ML-r²SCAN predicts that a-SiO₂–B₂O₃–Al₂O₃ (89.5 mol% SiO₂, 5.5 mol% B₂O₃, 5 mol% Al₂O₃) (remark: a learned potential made the glass) has a static dielectric constant of 3.89.
ML-r²SCAN predicts that a-SiO₂–Al₂O₃–B₂O₃ (83 mol% SiO₂, 9.4 mol% Al₂O₃, 7.6 mol% B₂O₃) (remark: a learned potential made the glass) has a static dielectric constant of 4.08.
ML-r²SCAN predicts that amorphous Si61Mg34Y5 oxynitride with 90% N (remark: a learned potential made the glass) has a static dielectric constant of 10.5.
ML-r²SCAN predicts that a-Ta₂O₅–Sc₂O₃ (86 mol% Ta₂O₅, 14 mol% Sc₂O₃) (remark: a learned potential made the glass) has a static dielectric constant of 18.7.
ML-r²SCAN predicts that a-Sb₆Te₁₀Se₈₄ (at.%) (remark: a learned potential made the glass) has a static dielectric constant of 12.9.
ML-r²SCAN predicts that a-BaO–ZrO₂ (71 mol% BaO, 29 mol% ZrO₂) (remark: a learned potential made the glass) has a static dielectric constant of 17.4.
ML-r²SCAN gives amorphous W77Sc23 oxide (remark: a learned potential made the glass) a static dielectric constant of 10.7.
ML-r²SCAN predicts that amorphous Ti67Ge28Ta5 oxide (remark: a learned potential made the glass) has a static dielectric constant of 18.8.
ML-r²SCAN predicts that amorphous Al76B13Si11 oxynitride with 46% N (remark: a learned potential made the glass) has a static dielectric constant of 8.7.
ML-r²SCAN predicts that a-Al₆₃N₃₇ (at.%, 2.488 g/cm3) (remark: a learned potential made the glass) has a static dielectric constant of 10.7.
ML-r²SCAN gives a-Bi₁₈Sb₆Se₁₁S₆₅ (at.%) (remark: a learned potential made the glass) a static dielectric constant of 14.9.
ML-r²SCAN gives a-Ge₄₅Si₅Sb₁₂S₃₈ (at.%) (remark: a learned potential made the glass) a static dielectric constant of 19.5.
ML-r²SCAN gives a-SnO₂–MgO–Ga₂O₃ (47.2 mol% SnO₂, 40.4 mol% MgO, 12.4 mol% Ga₂O₃) (remark: a learned potential made the glass) a static dielectric constant of 12.8.
ML-r²SCAN predicts that a-SiO₂–GeO₂–HfO₂ (70 mol% SiO₂, 23 mol% GeO₂, 7 mol% HfO₂) (remark: a learned potential made the glass) has a static dielectric constant of 4.67.
ML-r²SCAN predicts that amorphous Sr52Ti48 oxide (remark: a learned potential made the glass) has a static dielectric constant of 15.6.
ML-r²SCAN predicts that a-Al₅₁In₁₆Se₃₃ (at.%) (remark: a learned potential made the glass) has a static dielectric constant of 14.8.
ML-r²SCAN gives a-Al₀.₇₂B₀.₁₇Ca₀.₁₁O₁.₃N₀.₁ (remark: a learned potential made the glass) a static dielectric constant of 8.2.
ML-r²SCAN gives amorphous Ge27Ga17Te36Se20 (remark: a learned potential made the glass) a static dielectric constant of 19.8.
ML-r²SCAN predicts that a-Ge₃₅Te₅₁Se₁₄ (at.%) (remark: a learned potential made the glass) has a static dielectric constant of 22.7.
ML-r²SCAN predicts that a-TeO₂–GeO₂–Nb₂O₅–Ga₂O₃ (58.6 mol% TeO₂, 30.9 mol% GeO₂, 5.5 mol% Nb₂O₅, 5 mol% Ga₂O₃) (remark: a learned potential made the glass) has a static dielectric constant of 15.7.
ML-r²SCAN predicts that amorphous Nb76Zr15Si9 oxide (remark: a learned potential made the glass) has a static dielectric constant of 20.4.
ML-r²SCAN predicts that a-Ge₀.₅₁Al₀.₄₉O₁.₁₁N₀.₄₃ (remark: a learned potential made the glass) has a static dielectric constant of 9.5.
ML-r²SCAN gives a-Si₀.₈₇Zr₀.₁₃O₀.₉₆N₀.₆₉ (remark: a learned potential made the glass) a static dielectric constant of 7.45.
ML-r²SCAN gives Si0.71Al0.29O1.59N0.177 glass (remark: a learned potential made the glass) a static dielectric constant of 5.16.